# A fitted model's guesses for real and hypothetical materials (not calculations)

ML-r2SCAN gives amorphous Si52Hf33N15 oxide (remark: a learned potential made the glass) an ε(0) of 7.6. ML-r2SCAN predicts that non-crystalline Ta$_{0.69}$P$_{0.26}$K$_{0.05}$O$_{2.4}$ (remark: a learned potential made the glass) has an ε(0) of 13.7. ML-r2SCAN predicts that non-crystalline Sn$_{0.59}$Si$_{0.32}$Ga$_{0.05}$Zn$_{0.04}$O$_{1.935}$ (remark: a learned potential made the glass) has an ε(0) of 10.4. ML-r2SCAN predicts that a-B₀.₃₅Y₀.₃₄Zr₀.₁₉Si₀.₁₂O₁.₆₅ (remark: a learned potential made the glass) has an ε(0) of 12.4. ML-r2SCAN gives non-crystalline boron aluminum silicon oxynitride (Al/(B+Al+Si) = 0.34, Si/(B+Al+Si) = 0.31, N/(N+O) = 0.5) (remark: a learned potential made the glass) an ε(0) of 6.95. ML-r2SCAN gives non-crystalline Nb$_{0.82}$B$_{0.11}$Ba$_{0.07}$O$_{2.28}$ (remark: a learned potential made the glass) an ε(0) of 21.0. ML-r2SCAN gives non-crystalline scandium hafnium zirconium oxynitride (Hf/(Sc+Hf+Zr) = 0.43, Zr/(Sc+Hf+Zr) = 0.07, N/(N+O) = 0.22) (remark: a learned potential made the glass) an ε(0) of 22.7. ML-r2SCAN predicts that amorphous La56Hf44 oxynitride with 11% N (remark: a learned potential made the glass) has an ε(0) of 23.5. ML-r2SCAN predicts that non-crystalline Ge$_{0.24}$Te$_{0.51}$S$_{0.25}$ (remark: a learned potential made the glass) has an ε(0) of 16.8. ML-r2SCAN predicts that non-crystalline silicon boron oxynitride (B/(Si+B) = 0.17, N/(N+O) = 0.2) (remark: a learned potential made the glass) has an ε(0) of 4.37. ML-r2SCAN gives non-crystalline Zr$_{0.25}$In$_{0.18}$Ge$_{0.57}$ (remark: a learned potential made the glass) an ε(0) of 23.4. ML-r2SCAN predicts that non-crystalline Lu$_{0.63}$Ga$_{0.37}$O$_{1.5}$ (remark: a learned potential made the glass) has an ε(0) of 14.1. ML-r2SCAN predicts that non-crystalline Nb$_{0.49}$La$_{0.42}$W$_{0.09}$O$_{2.125}$ (remark: a learned potential made the glass) has an ε(0) of 21.0. ML-r2SCAN predicts that non-crystalline Ta$_{0.18}$B$_{0.52}$C$_{0.12}$N$_{0.18}$ (2.394 g/cc) (remark: a learned potential made the glass) has an ε(0) of 14.5. ML-r2SCAN gives non-crystalline Ge$_{0.5}$Zn$_{0.5}$O$_{1.5}$ (remark: a learned potential made the glass) an ε(0) of 10.2. ML-r2SCAN predicts that non-crystalline Al$_{0.46}$La$_{0.28}$Hf$_{0.26}$O$_{1.63}$ (remark: a learned potential made the glass) has an ε(0) of 16.1. ML-r2SCAN predicts that non-crystalline silicon hafnium oxynitride (Hf/(Si+Hf) = 0.45, N/(N+O) = 0.31) (remark: a learned potential made the glass) has an ε(0) of 11.4. ML-r2SCAN gives non-crystalline Ga$_{0.62}$Pb$_{0.29}$Te$_{0.09}$O$_{1.4}$ (remark: a learned potential made the glass) an ε(0) of 14.8. ML-r2SCAN gives non-crystalline Ta$_{0.51}$La$_{0.41}$Hf$_{0.08}$O$_{2.05}$ (remark: a learned potential made the glass) an ε(0) of 20.7. ML-r2SCAN predicts that non-crystalline Sn$_{0.41}$Nb$_{0.2}$S$_{0.39}$ (remark: a learned potential made the glass) has an ε(0) of 26.7. ML-r2SCAN predicts that non-crystalline Al$_{0.75}$Zr$_{0.16}$Ti$_{0.09}$O$_{1.625}$ (remark: a learned potential made the glass) has an ε(0) of 12.1. ML-r2SCAN predicts that non-crystalline Y$_{0.63}$P$_{0.37}$O$_{1.87}$ (remark: a learned potential made the glass) has an ε(0) of 12.3. ML-r2SCAN predicts that non-crystalline Ti$_{0.6}$Hf$_{0.36}$Si$_{0.04}$O$_{2}$ (remark: a learned potential made the glass) has an ε(0) of 23.6. ML-r2SCAN predicts that non-crystalline Ge$_{0.14}$As$_{0.36}$Se$_{0.34}$S$_{0.16}$ (remark: a learned potential made the glass) has an ε(0) of 9.8. ML-r2SCAN gives amorphous Cr66B34 oxynitride with 30% N (remark: a learned potential made the glass) an ε(0) of 11.9. ML-r2SCAN predicts that non-crystalline Nb$_{0.78}$Ge$_{0.22}$O$_{2.39}$ (remark: a learned potential made the glass) has an ε(0) of 17.7. ML-r2SCAN gives amorphous Au95Sr5 oxide (remark: a learned potential made the glass) an ε(0) of 14.2. ML-r2SCAN gives non-crystalline Sn$_{0.75}$Si$_{0.25}$O$_{2}$ (remark: a learned potential made the glass) an ε(0) of 11.7. ML-r2SCAN predicts that non-crystalline Y$_{0.46}$Co$_{0.04}$Si$_{0.5}$ (2.418 g/cc) (remark: a learned potential made the glass) has an ε(0) of 17.1. ML-r2SCAN predicts that non-crystalline Si$_{0.94}$Sc$_{0.06}$O$_{1.97}$ (remark: a learned potential made the glass) has an ε(0) of 4.12. ML-r2SCAN predicts that non-crystalline Al$_{0.43}$Si$_{0.33}$Ti$_{0.24}$O$_{1.785}$ (remark: a learned potential made the glass) has an ε(0) of 8.5. ML-r2SCAN predicts that non-crystalline Ge$_{0.06}$Si$_{0.07}$Se$_{0.87}$ (remark: a learned potential made the glass) has an ε(0) of 7.48.